Within ML-DFT (r2SCAN), Sc₄Ga₃Cu₁₀Bi₃ (Pm) is found to have a bulk modulus of 94 GPa.